Machine-learning estimates, not calculations

We ran ML-DFT (r2SCAN) on Zrᵢ diffusion in diamond-cubic Si (charge state 0) and found that its migration barrier is 2.16 eV. We ran estimated DFT (r2SCAN) on Hfᵢ diffusion in diamond-cubic Ge (charge state 0) and found that its migration barrier is 1.74 eV. We ran ML-predicted hybrid DFT (HSE06) on Feᵢ diffusion in ordered zincblende Si₀.₅Ge₀.₅ (charge state +2) and found that its migration barrier is 0.79 eV. We ran ML-estimated hybrid DFT (HSE06) on Geᵢ diffusion in wurtzite BeO (charge state +4) and found that its migration barrier is 2.81 eV. When diffusion of oxygen-site arsenic via oxygen vacancies in tetragonal SnO (charge state -1) is calculated with ML-estimated DFT (r2SCAN), the migration barrier is 2.06 eV. We ran estimated hybrid DFT (HSE06) on Feᵢ diffusion in ordered zincblende In₀.₅Ga₀.₅As (charge state 0) and found that its migration barrier is 0.32 eV. We ran ML-DFT (r2SCAN) on Tiᵢ diffusion in 3C-SiC (charge state 0) and found that its migration barrier is 2.24 eV. When diffusion of indium-site arsenic via indium vacancies in bixbyite In₂O₃ (charge state -3) is calculated with estimated hybrid DFT (HSE06), the migration barrier is 2.25 eV. We ran ML-predicted DFT (r2SCAN) on Snᵢ diffusion in zincblende GaP (charge state +4) and found that its migration barrier is 1.97 eV. When N migration by the interstitial mechanism in Y2O3 [Ia-3] (bixbyite, charge +3) is calculated with ML-hybrid DFT (HSE06), the migration barrier is 1.09 eV. We ran ML-estimated DFT (r2SCAN) on diffusion of oxygen-site tellurium via oxygen vacancies in bixbyite Sc₂O₃ (charge state 0) and found that its migration barrier is 3.08 eV. We ran estimated DFT (r2SCAN) on diffusion of nitrogen-site zinc via nitrogen vacancies in rocksalt ZrN and found that its migration barrier is 3.73 eV. We ran surrogate hybrid DFT (HSE06) on diffusion of oxygen-site silicon via oxygen vacancies in tetragonal ZrO₂ (charge state 0) and found that its migration barrier is 2.25 eV. When Pdᵢ diffusion in zincblende ZnTe (charge state +2) is calculated with ML-estimated hybrid DFT (HSE06), the migration barrier is 0.67 eV. When Te migration by the interstitial mechanism in Si3N4 [P63/m] (β-phase, charge +2) is calculated with ML-predicted hybrid DFT (HSE06), the migration barrier is 0.29 eV. When I migration by the vacancy mechanism in La2O3 [P-3m1] (hexagonal, on O's site, paired with a vacancy of O, charge +3) is calculated with surrogate DFT (r2SCAN), the migration barrier is 2.05 eV. We ran ML-estimated hybrid DFT (HSE06) on Siᵢ diffusion in wurtzite ZnO (charge state 0) and found that its migration barrier is 1.09 eV. When Bi migration by the interstitial mechanism in SiO2 [P3221] (α-quartz, charge +3) is calculated with ML-DFT (r2SCAN), the migration barrier is 0.65 eV. We ran ML-predicted DFT (r2SCAN) on H migration by the interstitial mechanism in MoS2 [P63/mmc] (bulk 2H, charge -1) and found that its migration barrier is 0.75 eV. We ran ML-estimated DFT (r2SCAN) on Sc migration by the interstitial mechanism in GaAs [F-43m] (zinc-blende, charge +3) and found that its migration barrier is 1.48 eV. We ran ML-predicted DFT (r2SCAN) on Cd migration by the interstitial mechanism in HfSiO4 [I41/amd] (zircon-type, charge +2) and found that its migration barrier is 0.14 eV. When diffusion of carbon-site arsenic via carbon vacancies in diamond-cubic C (charge state +1) is calculated with surrogate DFT (r2SCAN), the migration barrier is 8.5 eV. We ran ML-predicted DFT (r2SCAN) on Fe migration by the interstitial mechanism in GeO2 [P42/mnm] (rutile, charge +3) and found that its migration barrier is 0.94 eV. When diffusion of gallium-site tungsten via gallium vacancies in wurtzite GaN (charge state -2) is calculated with ML-hybrid DFT (HSE06), the migration barrier is 2.91 eV. We ran ML-DFT (r2SCAN) on Ptᵢ diffusion in zincblende BN (charge state +2) and found that its migration barrier is 2.42 eV.